According to ML-r2SCAN, Zn₈Ag₂PRh₄Au₅ (space group C2/m, #12) has a λ × ρ0 of 16.4 ×10⁻¹⁶ Ω m².